Values estimated by a neural network for materials that may not exist (not first-principles results)

amorphous silicon zirconium aluminum oxide (Zr/(Si+Zr+Al) = 0.34, Al/(Si+Zr+Al) = 0.22) / ML-r2SCAN (remark: a learned potential made the glass) / static k value: 9
a-SiBON (30.4 at.% Si, 11.2 at.% B, 19.8 at.% O and 38.5 at.% N) / ML-r2SCAN (remark: a learned potential made the glass) / static k value: 6.3
amorphous Pb41Ni35Al24 oxynitride with 23% N / ML-r2SCAN (remark: a learned potential made the glass) / static k value: 16
amorphous Zn35Sn35Al30 oxide / ML-r2SCAN (remark: a learned potential made the glass) / static k value: 13
amorphous lanthanum calcium oxide (Ca/(La+Ca) = 0.05) / ML-r2SCAN (remark: a learned potential made the glass) / static k value: 26
a-BSiON (26 at.% B, 14.6 at.% Si, 41.6 at.% O and 17.8 at.% N) / ML-r2SCAN (remark: a learned potential made the glass) / static k value: 4.2
a-Ge–Te–Se (29 at.% Ge, 25 at.% Te and 46 at.% Se) / ML-r2SCAN (remark: a learned potential made the glass) / static k value: 12
a-SiC (atomic ratio Si:C = 43:57, ρ = 2.481 g/cm³) / ML-r2SCAN (remark: a learned potential made the glass) / static k value: 12
amorphous zinc hafnium lead tellurium oxide (Hf/(Zn+Hf+Pb+Te) = 0.28, Pb/(Zn+Hf+Pb+Te) = 0.07, Te/(Zn+Hf+Pb+Te) = 0.07) / ML-r2SCAN (remark: a learned potential made the glass) / static k value: 17
a-SiAlON (33.9 at.% Si, 6 at.% Al, 27.1 at.% O and 33.1 at.% N) / ML-r2SCAN (remark: a learned potential made the glass) / static k value: 7.1
a-Ge–Si (83 at.% Ge and 17 at.% Si) / ML-r2SCAN (remark: a learned potential made the glass) / static k value: 21
amorphous Hf56Si35La9 oxide / ML-r2SCAN (remark: a learned potential made the glass) / static k value: 13
amorphous hafnium barium titanium oxide (Ba/(Hf+Ba+Ti) = 0.17, Ti/(Hf+Ba+Ti) = 0.08) / ML-r2SCAN (remark: a learned potential made the glass) / static k value: 18
amorphous Hf74W26 oxynitride with 19% N / ML-r2SCAN (remark: a learned potential made the glass) / static k value: 19
a-Zn–As–Sb–S (11 at.% Zn, 31 at.% As, 26 at.% Sb and 32 at.% S) / ML-r2SCAN (remark: a learned potential made the glass) / static k value: 21
amorphous In34Si33Ti33 oxide / ML-r2SCAN (remark: a learned potential made the glass) / static k value: 13
amorphous B77Y13Al10 oxide / ML-r2SCAN (remark: a learned potential made the glass) / static k value: 5.9
amorphous hafnium tantalum aluminum oxide (Ta/(Hf+Ta+Al) = 0.31, Al/(Hf+Ta+Al) = 0.06) / ML-r2SCAN (remark: a learned potential made the glass) / static k value: 18
a-La-Al-O (cation ratio La:Al = 78:22) / ML-r2SCAN (remark: a learned potential made the glass) / static k value: 23
amorphous indium boron gallium germanium oxide (B/(In+B+Ga+Ge) = 0.17, Ga/(In+B+Ga+Ge) = 0.11, Ge/(In+B+Ga+Ge) = 0.09) / ML-r2SCAN (remark: a learned potential made the glass) / static k value: 13
amorphous Zr60Hf27La13 oxide / ML-r2SCAN (remark: a learned potential made the glass) / static k value: 23
a-ZrHfAlON (20.4 at.% Zr, 9.9 at.% Hf, 4.9 at.% Al, 58.3 at.% O and 6.5 at.% N) / ML-r2SCAN (remark: a learned potential made the glass) / static k value: 22
amorphous Ga77Hf23 oxynitride with 60% N / ML-r2SCAN (remark: a learned potential made the glass) / static k value: 16
amorphous silicon barium titanium boron oxide (Ba/(Si+Ba+Ti+B) = 0.17, Ti/(Si+Ba+Ti+B) = 0.11, B/(Si+Ba+Ti+B) = 0.05) / ML-r2SCAN (remark: a learned potential made the glass) / static k value: 6.9
amorphous zirconium tantalum magnesium yttrium oxide (Ta/(Zr+Ta+Mg+Y) = 0.18, Mg/(Zr+Ta+Mg+Y) = 0.17, Y/(Zr+Ta+Mg+Y) = 0.12) / ML-r2SCAN (remark: a learned potential made the glass) / static k value: 21
amorphous Ge53S47 / ML-r2SCAN (remark: a learned potential made the glass) / static k value: 19
a-SiGaON (33.4 at.% Si, 2.1 at.% Ga, 53.5 at.% O and 11 at.% N) / ML-r2SCAN (remark: a learned potential made the glass) / static k value: 4.7
amorphous zirconium lanthanum niobium oxide (La/(Zr+La+Nb) = 0.37, Nb/(Zr+La+Nb) = 0.12) / ML-r2SCAN (remark: a learned potential made the glass) / static k value: 24
a-SiC (atomic ratio Si:C = 56:44, ρ = 2.184 g/cm³) / ML-r2SCAN (remark: a learned potential made the glass) / static k value: 13
amorphous Ta45Zr23Sr19Si13 oxide / ML-r2SCAN (remark: a learned potential made the glass) / static k value: 16
amorphous silicon boron potassium oxide (B/(Si+B+K) = 0.27, K/(Si+B+K) = 0.22) / ML-r2SCAN (remark: a learned potential made the glass) / static k value: 5.0
amorphous indium magnesium tin gallium oxide (Mg/(In+Mg+Sn+Ga) = 0.24, Sn/(In+Mg+Sn+Ga) = 0.16, Ga/(In+Mg+Sn+Ga) = 0.05) / ML-r2SCAN (remark: a learned potential made the glass) / static k value: 15